Machine-learning estimates, not calculations

With ML-estimated r2SCAN+rVV10, we obtain for Zr2InN(0001) on CuAlTe2(110) (remark: this method failed a lab check: work of separation) a work of separation (WoS) of 2.3 J m-2.

Calculations on Sn(101) on Ti5Si3(10-11) with ML-estimated r2SCAN+rVV10 yield a work of separation (WoS) of 2.6 J m-2.

Calculations on SiS2(010) on SnF4(001) with ML-estimated r2SCAN+rVV10 yield a work of separation (WoS) of 0.2 J m-2.

Calculations on Ag2MoO4(110) on NaF(100) with ML-estimated r2SCAN+rVV10 yield a work of separation (WoS) of 0.4 J m-2.